# Machine-learning estimates for possibly hypothetical materials

[ML-r2SCAN] Bi₃As in No. 25, neutral Bi vacancy, Bi-rich: defect formation energy = 0.98 eV
[ML-r2SCAN+rVV10] Ba₅Ge₃O in No. 130: energy of formation = -1.15 eV/atom
[ML-r2SCAN] LaCu₁₂Be in No. 226: plasma frequency = 4.53 eV
[ML-HSE06] melt-quenched amorphous Se₅₄Ge₃₆Ga₁₀ (remark: a learned potential made the glass): estimated gap without tail states = 2.04 eV
[ML-HSE06] SrCu₂O₄ (101) in No. 88, from the bulk band edges: ionization energy = 5.37 eV
[ML-RPBE] Li4O(O2) in P-6m2, (0001) surface: adsorption energy of N by RPBE = 1.94 eV
[ML-r2SCAN] a-SiO₂/a-HfO₂ heterostructure with a ternary oxide interlayer of 50 cation% W and 50 cation% Sn (remark: a learned potential made the glass; this method failed a lab check; the HfO2 is largely crystalline): threshold shift = -0.201 V
[ML-r2SCAN] KAcO₂ in No. 166: hole mass = 2.47 m_e
[ML-HSE06+SOC] GaAs0.0625Sb0.9375/ZnS0.125Se0.875 on GaAs(001) (remark: this method failed a lab check): electron barrier from the first layer into the second = -0.03 eV
[ML-HSE06] PbSe₃ in No. 180: estimated band gap = 0.65 eV
[ML-r2SCAN+U] Ba₃Mn₂TaO₉ in No. 12: shear modulus = 93 GPa
[ML-r2SCAN+rVV10] Mo₃Al₂C(100)/LuPO₄(100) junction (remark: this method failed a lab check): work of separation = 1.19 J/m²
[ML-r2SCAN+U+rVV10] Tl₃FeI₅ in No. 28: energy of formation = -0.58 eV/atom
[ML-HSE06] Rb₃Ga₃Bi₂S₈ in No. 7: estimated band gap = 2.64 eV
[ML-HSE06+SOC] MgSTe (Te content 43.75%)–MgTe heterointerface, strained to GaSb (001) (remark: this method failed a lab check): electron barrier from the first layer into the second = 0.37 eV
[ML-HSE06] Fr₃RbAlGa₃Cu₄F₂₄ in No. 32: estimated band gap = 4.85 eV
[ML-r2SCAN] amorphous Al₂O₃/In₃Zr interface, with 4.5 interfacial O atoms per nm² (remark: a learned potential made the glass; this method failed a lab check): effective work function = 4.54 eV
[ML-r2SCAN+rVV10] ZnWO₄(010) (wolframite structure) with a Na(110) overlayer (remark: this method failed a lab check): work of separation = 0.86 J/m²
[ML-r2SCAN+U] CaGdV₂O₆ in No. 4: mean electron mass = 3.3 m_e
[ML-r2SCAN] FePd₂Au₂ in No. 139: plasma frequency = 6.20 eV
[ML-r2SCAN] ZrAuGe in No. 62: phonon-limited resistivity at 300 K = 65 μΩ cm
[ML-r2SCAN+rVV10 with HSE06 band edges] V₃B₄(110) on MgBe₂N₂(0001) (remark: this method failed a lab check): electron barrier = 3.49 eV
[ML-r2SCAN] Ba₄CuSb₃ in No. 194: bulk modulus = 31.8 GPa
[an ML model of the study of adsorption in HSE06+D4 (starting from r2SCAN's structures)] InSnSe₂ (011̄5) in No. 166: adsorption energy of H by HSE06+D4 = 0.38 eV
[ML-HSE06] SrTe2 in I4/mcm, As on Te's site (remark: further charges may be stable): transition level above valence band (0/-1) = 0.09 eV
[ML-r2SCAN] Ta3Ti21Te7Ru4Se in P4/mmm: bulk modulus = 101 GPa
[ML-r2SCAN+rVV10] monolayer HfS2 on Ru(0001): unrelaxed work of separation = 1.62 J/m²
[ML-r2SCAN+rVV10] Tl₂SrSe₂ in No. 166, temperature: 300: mean lattice thermal conductivity with one isotope of each element at 300 K by the Boltzmann equation in r2SCAN = 1.21 W/(m K)
[an ML model of a learned potential] melt-quenched amorphous Si₀.₈₁Mg₀.₁₉O₁.₁₆N₀.₄₃: density = 2.59 g/cm³
[ML-r2SCAN+rVV10] AgCd₂GaSe₄ in No. 121, Ag/Cd site exchange, charge: 0: energy to exchange two nearby atoms = 0.26 eV
[ML-r2SCAN] Li₄Mg₂GaAl in No. 115: bulk modulus = 38.7 GPa
[ML-r2SCAN+rVV10] melt-quenched amorphous As₅₁Se₂₅Ge₂₄ (remark: a learned potential made the glass): formation energy = 0.01 eV/atom